crystal	space group	system	theory	remark	result
In3SbSe6	Pm	(001) surface	ML-r²SCAN+rVV10	-	E_surf 0.22 J m-2
strontium sulfide	Fm-3m	P_S center, in the growth that favours it most	ML-r²SCAN+rVV10 with HSE06 band edges	further charges may be stable	formation energy for E_F in the middle of the band gap 0.97 eV
Li3Al2Sb3Te6	R-3m	-	ML-DFT-r2SCAN	-	r2SCAN high-frequency relative permittivity 13.7
cesium dithionate	P6_3mc	-	ML-DFT-HSE06	-	high-frequency relative permittivity 2.29
Sc8Al3Cr4GaS24	P6_3mc	-	ML-r²SCAN+rVV10	-	formation energy -1.63 eV atom⁻¹
rhombohedral ZnPtF6(11-20) deposited on cubic InP(110)	-	-	ML-r²SCAN+rVV10 with HSE06 band edges	-	VBO (ZnPtF6 − InP) -2.73 eV
CaOBN	P4/nmm	V_N^0 center, N-rich	ML-DFT-r2SCAN	-	ΔE_f 5.19 eV
Co2Ni10Rh3	Pmmm	(100) surface	ML-DFT-r2SCAN	-	E_surf 2.26 J m-2
C28H32MgO9	C2	-	ML-DFT-HSE06	-	estimated bandgap 4.48 eV
amorphous Mg0.6La0.4O1.2 on 4H-SiC	-	-	ML-r²SCAN with hybrid band edges	a learned potential made the glass; this method failed a lab check	electron injection barrier 0.14 eV
largely disordered Pt3Sr/a-HfSiO4 interface, with 2 O/nm² at the interface	-	-	ML-DFT-r2SCAN	a learned potential made the glass; this method failed a lab check	metal gate effective work function 4.62 eV
Sm2Mg5Be4CoB	I4/mmm	-	ML-DFT-r2SCAN	-	shear modulus μ 38.6 GPa
Al2TeS2	C2	-	ML-r²SCAN and r²SCAN+rVV10	-	static dielectric constant 8.0
MgMnGe2O6	C2/c	-	ML-r²SCAN+U	without LO-TO splitting	highest phonon wavenumber at q = 0 (without LO–TO splitting) 837 cm⁻¹
Y2Ti2SiO9	C2/m	(51-1) surface, from the bulk band edges	ML-DFT-r2SCAN	-	ionization potential 7.30 eV
PbTiO3/PbZr0.25Sn0.75O3 on Sr0.5Pb0.5Zr0.25Sn0.75O3(001)	-	-	an ML model of a dielectric-dependent hybrid with spin–orbit coupling	this method failed a lab check	VBO (PbTiO3 − PbZr0.25Sn0.75O3) 0.42 eV
amorphous Sb26Ga15Te59	-	-	an ML model of a learned potential	-	mass per unit volume 5.71 g/cm3
NiAs2 on 3C-SiC(001)	-	-	ML-r²SCAN with HSE06 band edges	this method failed a lab check	n-type Schottky barrier 0.58 eV
MnIn4PtAs	P4/mmm	-	ML-DFT-r2SCAN	-	shear modulus μ 31.9 GPa
amorphous Zr13In17S70	-	-	ML-DFT-r2SCAN	a learned potential made the glass	static dielectric constant 15.7
Sn4ZrTi3O12	I4mm	O vacancy diffusion, ion charge: -2, path: the easiest	ML-HSE06 on a learned potential's paths	-	activation barrier for hopping 0.64 eV
BaMnSn2Te4	Cmcm	-	ML-r²SCAN+rVV10	-	valence-band hole effective mass 0.38 m0
(Li3O)Sc(Li5O2)F5·2H2O	Pc	-	ML-r²SCAN+rVV10	-	electron effective mass 1.45 m0
1L MoSSe (S side down) contacted by Al(100)	-	-	ML-r²SCAN+rVV10 with HSE06 band edges	this method failed a lab check	n-type Schottky barrier 0.39 eV
melt-quenched amorphous Ga14Ge18Te62Se6 (at.%)	-	-	ML-r²SCAN+D3	a learned potential made the glass	energy of formation (E_form) -0.08 eV atom⁻¹
tetragonal MnIr(110)/zinc-blende AlSb(110)	-	-	ML-r²SCAN+rVV10	this method failed a lab check	W_sep 2.77 J m-2
Sr4YbF10	I4/mmm	-	ML-DFT-r2SCAN	-	estimated bandgap 0.05 eV
Sc4FPt	C2/c	-	ML-DFT-r2SCAN	-	formation energy -1.38 eV atom⁻¹
Fe impurity in Ta at T = 650 K	-	-	ML-DFT-r2SCAN	-	Gibbs energy of GB segregation -0.93 eV
cubic C(100) deposited on cubic ScAuSn(100)	-	-	ML-r²SCAN+rVV10 with HSE06 band edges	-	VBO (C − ScAuSn) -1.36 eV
CdHg2F6	Immm	(015) surface	ML-DFT-r2SCAN	-	E_surf 0.43 J m-2
hafnium tetrafluoride	I4/mmm	Ge_Hf center, in the growth that favours it most	ML-r²SCAN with HSE06 band edges	further charges may be stable	formation energy for E_F in the middle of the band gap 1.35 eV